ML-r2SCAN gives RbYSiO4 in No. 33 an optical dielectric constant calculated with r2SCAN of 2.9.
ML-r2SCAN, from the Fermi surface predicts that Zr4O5Nb in No. 82 has a mean intraband plasma frequency of 2.4 eV.
ML-r2SCAN with HSE06 band edges predicts that Hf2Si on Ge(001) (remark: this method failed a lab check) has an n-type barrier height of 0.5 eV.
ML-HSE06 predicts that a neutral S vacancy in AlTi2S in R-3m (S-rich) has a formation energy of 4.0 eV.
ML-HSE06 + spin-orbit coupling gives the In0.9375Al0.0625As0.875Sb0.125/InAlSb (In content 6.25%) heterojunction (substrate: GaSb(001)) (remark: this method failed a lab check) a conduction band lineup (second layer measured from the first layer) of 1.3 eV.
ML-r2SCAN predicts that dilute-limit W incorporation in silver (Ag) in No. 225 has a solution energy E_sol (elemental solute reference) of 3.4 eV.
ML-r2SCAN+rVV10 predicts that Al3Bi3S4IBr7 in C2/c has a CBM effective mass of 1.7 m_e.
ML-HSE06 predicts that Mg on La's site in La2SnS5 in Pbam (remark: further charges may be stable) has an acceptor level (−/0) above Ev of 0.0 eV.
ML-HSE06 + spin-orbit coupling gives the CdSSe (Se content 68.75%)/In0.25Al0.75As0.1875Sb0.8125 heterojunction (substrate: GaSb(001)) (remark: this method failed a lab check) a conduction band lineup (second layer measured from the first layer) of 1.2 eV.
ML-HSE06 + spin-orbit coupling gives the SiGe (Ge content 37.5%)/SiGe (Ge content 50%) heterojunction (substrate: Ge(001)) (remark: this method failed a lab check) a conduction band lineup (second layer measured from the first layer) of 0.1 eV.
ML-r2SCAN predicts that V5Fe6Al in No. 71 has a plasma energy of 3.2 eV.
ML-r2SCAN with HSE06 band edges gives Ga2AsSb(001) with a ZrCu5 overlayer (remark: this method failed a lab check) an n-type barrier height of 0.0 eV.